Calculated results with some random noise added

approximate HSE06 predicts that Vac_O–Vac_O in rhombohedral AlLaO3 in R-3c has an Eb for Fermi level at the conduction band minimum (positive if bound) of 0.21 eV.
approximate HSE06 predicts that C_O–Zn_Al in α-Al2O3 (remark: C_O–Zn_Al(+3) has rearranged away from the named sites) has a (3+/2+) triple donor level above the valence band of 2.58 eV.
approximate r²SCAN gives the As–vacancy pair moving on the Si sublattice in cubic CSi in F-43m (3C, q=0, unpaired electrons: 1) a three-dimensional migration energy of 4.54 eV.
approximate HSE06 gives Na_Ca–F_i in fluorite CaF2 a (0/−) acceptor level above the valence band of 1.74 eV.
approximate HSE06 gives As on Te's site next to Cl on Te's site in zinc-blende CdTe in F-43m (remark: the host may rearrange around As_Te–Cl_Te(+2); the host may rearrange around As_Te(+1)) an Eb for Fermi level at the valence band maximum (positive if bound) of -0.18 eV.
approximate HSE06 predicts that Ge_Si–Te_Si in diamond cubic Si has an Eb for Ge_Si× + Te_Si× ⇌ (Ge_Si-Te_Si)× (positive if bound) of 0.26 eV.
approximate HSE06 predicts that Al_Si–F_O in alpha-quartz O2Si in P3221 has a (+/0) donor level above the valence band of -0.18 eV.
approximate r²SCAN gives Ga migration by the vacancy mechanism in Ti in P63/mmc (hcp, on Ti's site, paired with a vacancy of Ti) a migration energy barrier Em parallel to the (0 0 1) plane of 0.74 eV.
approximate HSE06 predicts that N_O–Vac_Y in cubic O3Y2 in Ia-3 (remark: N_O–v_Y(-4) may not be converged) has an Eb for Fermi level at the conduction band minimum (positive if bound) of -1.56 eV.
approximate HSE06 gives As on Ga's site in zinc-blende GaAs in F-43m a (2+/+) double donor level below the conduction band of 0.83 eV.
approximate HSE06 gives N on O's site next to Y on Zr's site in ZrSiO4 in I41/amd a (−/2−) double acceptor level above the valence band of 2.97 eV.
approximate HSE06 gives Zr_Hf–Vac_O in polar orthorhombic HfO2 in Pca21 an Eb for Zr_Hf× + Vac_O• ⇌ (Zr_Hf-Vac_O)• (positive if bound) of 0.72 eV.
approximate HSE06 gives La_i diffusion in cubic SeZn in F-43m (zinc-blende, q=+3) a three-dimensional migration energy of 0.31 eV.
approximate r²SCAN predicts that Ar_i diffusion in tetragonal HfO4Si in I41/amd (zircon-type, q=0) has a barrier to migration in the [0 0 1] direction of 0.13 eV.
approximate HSE06 gives C_Ga–Ca_Ga in wurtzite GaN an Eb for Fermi level at the valence band maximum (positive if bound) of 1.77 eV.
approximate HSE06 predicts that Se migration by the vacancy mechanism in InGaAs2 in P-4m2 (ordered zinc-blende, on As's site, paired with a vacancy of As, charge +2) (remark: The guest and the vacancy have formal charges of one sign, so they may repel, and be kept together only by the definition) has a migration energy barrier Em parallel to the (0 0 1) plane of 2.8 eV.